compound & theory & electron injection barrier [eV] \\
\hline
Os (0001) bonded to lithium niobate-structured LiTaO$_3$ (11$\bar{2}$0) & ML-r²SCAN+rVV10 with HSE06 band edges & 1.8 \\
Os (0001) bonded to scheelite-structured BaWO$_4$ (001) & ML-r²SCAN+rVV10 with HSE06 band edges & 2.2 \\
Al (001) bonded to olivine-structured Mg$_2$SiO$_4$ (100) & ML-r²SCAN+rVV10 with HSE06 band edges & 2.7 \\
Tl (0001) bonded to Sr-terminated orthorhombic perovskite-structured SrSnO$_3$ (010) & ML-r²SCAN+rVV10 with HSE06 band edges & 0.6 \\
La (111) bonded to SiO$_2$ (101) (α-cristobalite type) & ML-r²SCAN+rVV10 with HSE06 band edges & 2.3 \\
Cu$_3$Au (111) bonded to rhombohedral trifluoride-structured AlF$_3$ (01$\bar{1}$2) & ML-r²SCAN+rVV10 with HSE06 band edges & 2.1 \\
Y (0001) bonded to scheelite-structured PbWO$_4$ (101) & ML-r²SCAN+rVV10 with HSE06 band edges & 1.0 \\
Cu (111) bonded to zircon-structured YVO$_4$ (100) & ML-r²SCAN+rVV10 with HSE06 band edges & 0.4 \\
Sb (0001) bonded to β-NaFeO2-structured MgSiN$_2$ (010) & ML-r²SCAN+rVV10 with HSE06 band edges & 3.2 \\
Cu$_3$Au (111) bonded to fluorite-structured BaF$_2$ (111) & ML-r²SCAN+rVV10 with HSE06 band edges & 3.7 \\
AgMg (110) bonded to wolframite-structured InTaO$_4$ (010) & ML-r²SCAN+rVV10 with HSE06 band edges & 1.4 \\
Rh (111) bonded to Ca-terminated orthorhombic perovskite-structured CaZrO$_3$ (010) & ML-r²SCAN+rVV10 with HSE06 band edges & 2.4 \\